Surrogate-model predictions for materials that may not exist (not calculations).

In0.125Ga0.875As0.625Sb0.375/Hg0.5625Cd0.4375S0.5625Se0.4375 heterojunction (substrate: InP(001)); ML-HSE06 with spin–orbit coupling (remark: this method failed a lab check); valence band offset (In0.125Ga0.875As0.625Sb0.375 relative to Hg0.5625Cd0.4375S0.5625Se0.4375): 0.87 eV
In0.875Ga0.125As/ZnSe on GaAs0.5Sb0.5(001); ML-HSE06 with spin–orbit coupling (remark: this method failed a lab check); valence band offset (In0.875Ga0.125As relative to ZnSe): 0.83 eV
In0.6875Al0.25Ga0.0625As/GaSb on GaSb(001); ML-HSE06 with spin–orbit coupling (remark: this method failed a lab check); valence band offset (In0.6875Al0.25Ga0.0625As relative to GaSb): -0.60 eV
In0.5Al0.0625Ga0.4375As/In0.3125Ga0.6875As0.4375Sb0.5625 heterojunction (substrate: GaSb(110)); ML-HSE06 with spin–orbit coupling (remark: this method failed a lab check); valence band offset (In0.5Al0.0625Ga0.4375As relative to In0.3125Ga0.6875As0.4375Sb0.5625): -0.32 eV
Al0.875In0.125N/In0.0625Al0.5Ga0.4375N heterojunction (substrate: In0.0625Al0.9375N(0001)); ML-HSE06 with spin–orbit coupling (remark: this method failed a lab check); valence band offset (In0.125Al0.875N relative to In0.0625Al0.5Ga0.4375N): -0.22 eV
In0.3125Ga0.6875As0.3125Sb0.6875/GaAs heterojunction (substrate: GaSb(001)); ML-HSE06 with spin–orbit coupling (remark: this method failed a lab check); valence band offset (In0.3125Ga0.6875As0.3125Sb0.6875 relative to GaAs): 0.13 eV
GaSb0.75As0.25/Zn0.9375Hg0.0625Te heterojunction (substrate: AlSb(001)); ML-HSE06 with spin–orbit coupling (remark: this method failed a lab check); valence band offset (GaAs0.25Sb0.75 relative to Hg0.0625Zn0.9375Te): 0.64 eV
In0.625Al0.0625Ga0.3125As/InP0.375As0.625 heterojunction (substrate: GaAs(001)); ML-HSE06 with spin–orbit coupling (remark: this method failed a lab check); valence band offset (In0.625Al0.0625Ga0.3125As relative to InAs0.625P0.375): 0.06 eV